## FeGe/4H-SiC(0001̄)
ML-DFT-r2SCAN results
interface energy: 2.22 J/m²

## NbIr on Ga2AsSb(001)
ML-DFT-r2SCAN results
interface energy: 0.91 J/m²

## Er₃Si₅/ZnTe(001)
ML-DFT-r2SCAN results
interface energy: 0.05 J/m²

## W on ZnO(0001)
ML-DFT-r2SCAN results
interface energy: -0.11 J/m²

## Co₂Si/InP(001)
ML-DFT-r2SCAN results
interface energy: 1.22 J/m²

## La₅Si₃/ZnO(0001)
ML-DFT-r2SCAN results
interface energy: -4.13 J/m²

## Mo3Os on AlAs(110)
ML-DFT-r2SCAN results
interface energy: 1.49 J/m²

## Ti₃SiC₂/4H-SiC(0001̄)
ML-DFT-r2SCAN results
interface energy: 0.32 J/m²

## PtSn₄/ZnO(0001̄)
ML-DFT-r2SCAN results
interface energy: 0.92 J/m²

## PdCu₃/AlGaAs₂(001)
ML-DFT-r2SCAN results
interface energy: 0.72 J/m²

## AuCu₃/InP(001)
ML-DFT-r2SCAN results
interface energy: 0.78 J/m²

## Pt3Te4 on InAs(110)
ML-DFT-r2SCAN results
interface energy: 0.47 J/m²